Approximate values from a learned model for materials that may not exist (not calculations)

With an ML model of a learned potential, we obtain for a-Ge24As15Te42O19 a specific mass of 4.8 g/cc. Calculations on a TiSi (210) [Pnma]/MgMoO4 (110) [C2/m] stack with ML-r²SCAN+rVV10 with HSE06 band edges (remark: this method failed a lab check) yield a Schottky barrier height for electrons of 0.9 eV.